1. trigonal TiW2Be2C4 in P-3m1, No. 164: ML-HSE06 predicted bandgap 0.00 eV
2. amorphous Ge55Te28Se17: ML-r2SCAN+rVV10 (remark: a learned potential made the glass) elastic modulus (E) 34.3 GPa
3. RhAs/InAs(001) stack: ML-r2SCAN with HSE06 band edges (remark: this method failed a lab check) n-SBH -0.31 eV
4. MoSi2N4 monolayer on a Cu(110) electrode: ML-r2SCAN+rVV10 energy per unit area to separate the interface into unrelaxed slabs 0.52 J/m2
5. tetragonal La2Ni4As3Sn in P-4m2, No. 115: ML-r2SCAN formation energy from the elements -0.83 eV atom⁻¹
6. orthorhombic SrLa2Cr2TiO9 in Cmmm, No. 65: ML-r2SCAN+U compression modulus 191 GPa
7. tetragonal NaTlGa2Te4 in P4/mcc, No. 124: ML-r2SCAN (remark: without LO-TO splitting) ω_max(Γ) 240 cm^-1
8. In0.0625Ga0.9375As0.25Sb0.75/In0.6875Al0.3125As0.5625P0.4375 heterojunction grown on GaAs0.75Sb0.25(001): ML-HSE06 + SOC (remark: this method failed a lab check) band offset VBM(In0.0625Ga0.9375As0.25Sb0.75) − VBM(In0.6875Al0.3125As0.5625P0.4375) 1.07 eV
9. trigonal SrCa3Se4 in P-3m1, No. 164: ML-r2SCAN+rVV10 effective mass of holes 0.76 m_0
10. KTaO3/BaZr0.75Sn0.25O3 on SrZr0.75Hf0.25O3(001): an ML model of a dielectric-dependent hybrid + SOC (remark: this method failed a lab check) band offset CBM(BaZr0.75Sn0.25O3) − CBM(KTaO3) 1.84 eV
11. FrBaNbS4 in P21/m, (001) surface: ML-r2SCAN IP 4.87 eV
12. orthorhombic MoCrC in Pca2_1, No. 29, Cr–C antisite pair, charge: 0: ML-r2SCAN swap energy ΔE_swap for two nearby atoms 4.14 eV
13. Ta3Sn/BeTe(110) stack: ML-r2SCAN specific interface energy γi 1.04 J/m2
14. triclinic Mg9Al2P2N6 in P1, No. 1: ML-G0W0 with spin-orbit coupling predicted bandgap 2.98 eV
15. amorphous Si72B16Zr12 oxide: ML-r2SCAN (remark: a learned potential made the glass) ε(0) 4.69
16. amorphous As53Te35Se12: ML-r2SCAN+rVV10 (remark: a learned potential made the glass) formation energy per atom (E_form) 0.10 eV atom⁻¹
17. InNb–Al2O3 interface: ML-r2SCAN (remark: a learned potential made the glass; this method failed a lab check) Φm,eff 4.13 eV
18. orthorhombic MgCoScO4 in Pmc2_1, No. 26: ML-r2SCAN+U formation energy from the elements -2.70 eV atom⁻¹
19. (100)-oriented orthorhombic CeSb2 surface in Cmce, No. 64: ML-r2SCAN surface energy 0.73 J/m2
20. wurtzite-stannite Cu2HgSiSe4, phosphorus-for-silicon substitution: ML-HSE06 (remark: further charges may be stable) charge-state transition level (+/0) referenced to the VBM 1.04 eV
21. PtSe2 monolayer on a TiN(100) electrode: ML-r2SCAN+rVV10 energy per unit area to separate the interface into unrelaxed slabs 1.02 J/m2
22. tetragonal SrBeAg3F13 in I4/mcm, No. 140: ML-r2SCAN total (electronic + ionic) dielectric constant 5.27
23. amorphous Ti40Te37Se23: ML-r2SCAN+rVV10 (remark: a learned potential made the glass) elastic modulus (E) 42.5 GPa
24. Cd2Si3O8 in P63mc, (10-10) surface: an ML model of the study of adsorption in HSE06+D4 (starting from r2SCAN's structures) adsorption energy of hydrogen from HSE06 with the D4 dispersion correction -0.34 eV
25. rhombohedral Cu3TaTeS3 in R3m, No. 160, tellurium interstitial: ML-r2SCAN+rVV10 with HSE06 band edges (remark: further charges may be stable) charge-state transition level (0/−) referenced to the VBM 1.86 eV
26. rhombohedral BaMgTe2 in R-3m, No. 166: ML-r2SCAN optical dielectric constant calculated with r2SCAN 6.58
27. (10-14)-oriented rhombohedral Pb2SbAt surface in R-3m, No. 166: ML-r2SCAN r²SCAN ΔE_ads(O) 0.95 eV
28. film of Si0.8Nb0.2O2.1 on Si3Ge: ML-r2SCAN with hybrid band edges (remark: a learned potential made the glass; this method failed a lab check) electron tunneling barrier 1.76 eV
29. monoclinic Zn4O(VO4)2 in P2_1/c, No. 14, fluorine-for-oxygen substitution, defect formation energy minimized over growth conditions: ML-r2SCAN with HSE06 band edges (remark: further charges may be stable) defect formation energy with EF halfway between the VBM and CBM -0.12 eV
30. orthorhombic LiMgPO4 in Pnma, No. 62: ML-r2SCAN total (electronic + ionic) dielectric constant 7.4
31. (201)-oriented orthorhombic Fe2Pt3Cu2 surface in Cmmm, No. 65: ML-r2SCAN vacuum work function 4.98 eV
32. trigonal SrCu2GeSe4 in P3_121, No. 152: ML-r2SCAN and r2SCAN+rVV10 total (electronic + ionic) dielectric constant 12.3